Machine-learning estimates for known or invented materials

When WRh3 on AlGaN2(000-1) is calculated with ML-r²SCAN, the interfacial energy per unit area (γ_int) is 1.91 J m⁻².

We ran ML-r²SCAN on Mo3Si on AlN(10-10) and found that its interfacial energy per unit area (γ_int) is 2.61 J m⁻².

We ran ML-r²SCAN on a film of SnP3 on CdS(0001) and found that its interfacial energy per unit area (γ_int) is 0.54 J m⁻².

We ran ML-r²SCAN on a film of TiAl on ZnSe(001) and found that its interfacial energy per unit area (γ_int) is 0.25 J m⁻².

We ran ML-r²SCAN on a film of ScCu on Ge(111) and found that its interfacial energy per unit area (γ_int) is -1.04 J m⁻².

We ran ML-r²SCAN on a film of VSi2 on O-terminated diamond(001) and found that its interfacial energy per unit area (γ_int) is -1.86 J m⁻².

We ran ML-r²SCAN on ZrNi3 on GaN(000-1) and found that its interfacial energy per unit area (γ_int) is 1.43 J m⁻².

When PdSn4 on InGaP2(001) is calculated with ML-r²SCAN, the interfacial energy per unit area (γ_int) is 0.57 J m⁻².

We ran ML-r²SCAN on a film of Ti5Si3 on InGaP2(001) and found that its interfacial energy per unit area (γ_int) is 0.00 J m⁻².

We ran ML-r²SCAN on a film of C49-TiSi2 on Ga2AsSb(110) and found that its interfacial energy per unit area (γ_int) is 1.01 J m⁻².

When a film of LaPd3 on AlGaAs2(110) is calculated with ML-r²SCAN, the interfacial energy per unit area (γ_int) is 0.16 J m⁻².

When a film of TaPd3 on O-terminated diamond(110) is calculated with ML-r²SCAN, the interfacial energy per unit area (γ_int) is 0.17 J m⁻².

When a film of Fe3Si on AlSb(110) is calculated with ML-r²SCAN, the interfacial energy per unit area (γ_int) is 2.09 J m⁻².

When a film of Ni2In on InGaAs2(110) is calculated with ML-r²SCAN, the interfacial energy per unit area (γ_int) is 0.34 J m⁻².

We ran ML-r²SCAN on HfNi2Ga on SiGe(001) and found that its interfacial energy per unit area (γ_int) is 0.49 J m⁻².

When a film of Lu5Si3 on Si(001), with Ag segregated at the interface is calculated with ML-r²SCAN, the interfacial energy per unit area (γ_int) is 0.85 J m⁻².

When a film of TaB2 on 6H-SiC(000-1) is calculated with ML-r²SCAN, the interfacial energy per unit area (γ_int) is 1.29 J m⁻².

When a film of LaTe on F-terminated diamond(110) is calculated with ML-r²SCAN, the interfacial energy per unit area (γ_int) is -4.70 J m⁻².

We ran ML-r²SCAN on a film of TaSi2 on AlGaAs2(001) and found that its interfacial energy per unit area (γ_int) is 1.65 J m⁻².

We ran ML-r²SCAN on TiIr on AlGaN2(10-10) and found that its interfacial energy per unit area (γ_int) is 0.23 J m⁻².

When NbCr2 on N-terminated diamond(001) is calculated with ML-r²SCAN, the interfacial energy per unit area (γ_int) is 2.21 J m⁻².

We ran ML-r²SCAN on a film of ScSe on H-terminated diamond(111) and found that its interfacial energy per unit area (γ_int) is -0.66 J m⁻².

When a film of PtTe2 on CdTe(001) is calculated with ML-r²SCAN, the interfacial energy per unit area (γ_int) is 0.63 J m⁻².

We ran ML-r²SCAN on Zr5Ge3 on c-BN(110) and found that its interfacial energy per unit area (γ_int) is 3.13 J m⁻².